Neural-network predictions for possibly hypothetical materials (not simulated directly):

compound & space group & system & functional & remark & result \\
\hline
VLiRb$_{2}$O$_{4}$ & Cmc2$_{1}$ & - & ML-DFT-r2SCAN & - & static dielectric constant κ 7.1 \\
HgF$_{2}$ & Pbcn & - & ML-r2SCAN+rVV10 & without LO-TO splitting & highest phonon wavenumber at q = 0 (without LO–TO splitting) 420 cm-1 \\
HoIF2 & C2/m & (001) surface & ML-r2SCAN+rVV10 & 4f levels left out & ionisation energy 7.04 eV \\
MgLa$_{2}$Co & R-3m & - & ML-DFT-HSE06 & - & predicted band gap 0.00 eV \\